Properties predicted by machine learning for known or invented materials.

When amorphous Si20Se80 is calculated with ML-r²SCAN+rVV10 (remark: a learned potential made the glass), the mass density is 3.7 g/cm3. When melt-quenched amorphous Te55Ge19Sb17Se9 is calculated with ML-r²SCAN+rVV10 (remark: a learned potential made the glass), the mass density is 5.5 g/cm3. We ran ML-r²SCAN+rVV10 on melt-quenched amorphous ZrO2/Y2O3-doped La2O3 (16.5 mol% ZrO2 and 7.3 mol% Y2O3) (remark: a learned potential made the glass) and found that its mass density is 6.1 g/cm3. When amorphous Mg53Ga27Zn20 oxide is calculated with ML-r²SCAN+rVV10 (remark: a learned potential made the glass), the mass density is 4.2 g/cm3. We ran ML-r²SCAN+rVV10 on amorphous Ge44W41N15 oxide (remark: a learned potential made the glass) and found that its mass density is 4.6 g/cm3. We ran ML-r²SCAN+rVV10 on amorphous Si76Ca19N5 oxynitride with 88% N (remark: a learned potential made the glass) and found that its mass density is 3.0 g/cm3. We ran ML-r²SCAN+rVV10 on amorphous Nb96P4 oxide (remark: a learned potential made the glass) and found that its mass density is 4.0 g/cm3. When a-W76Ca24 is calculated with ML-r2SCAN (remark: a learned potential made the glass), the mass density is 11.3 g/cm3. We ran ML-r²SCAN+rVV10 on melt-quenched amorphous Si0.7Mg0.3OxNy (N/(N+O) = 0.3) (remark: a learned potential made the glass) and found that its mass density is 2.8 g/cm3. We ran ML-r²SCAN+rVV10 on melt-quenched amorphous Al2O3-MgO-TiO2 (34.6 mol% TiO2 and 28.2 mol% Al2O3, balance MgO) (remark: a learned potential made the glass) and found that its mass density is 3.3 g/cm3. When amorphous In28As15Ga57 is calculated with ML-r²SCAN+rVV10 (remark: a learned potential made the glass), the mass density is 6.1 g/cm3. When amorphous Si79Ni17Sr4 oxynitride with 7% N is calculated with ML-r²SCAN+rVV10 (remark: a learned potential made the glass), the mass density is 2.7 g/cm3. We ran ML-r²SCAN+rVV10 on melt-quenched amorphous SrO-ZrO2-Al2O3 (41.9 mol% ZrO2 and 4.7 mol% Al2O3, balance SrO) (remark: a learned potential made the glass) and found that its mass density is 4.6 g/cm3. We ran ML-r²SCAN+rVV10 on melt-quenched amorphous ZnO-In2O3-ZrO2 (21.8 mol% ZrO2 and 21.2 mol% In2O3, balance ZnO) (remark: a learned potential made the glass) and found that its mass density is 6.1 g/cm3. We ran ML-r²SCAN+rVV10 on melt-quenched amorphous ZrO2-Bi2O3-TiO2 (20.2 mol% TiO2 and 19 mol% Bi2O3, balance ZrO2) (remark: a learned potential made the glass) and found that its mass density is 6.4 g/cm3. We ran ML-r²SCAN+rVV10 on amorphous Cu oxynitride with 17% N (remark: a learned potential made the glass) and found that its mass density is 5.5 g/cm3.